crystal & functional & W$_{ad}$ (unrelaxed) [J m⁻²] \\
\hline
monolayer bismuth selenide supported on lead(100) & ML-r2SCAN+rVV10 & 0.41 \\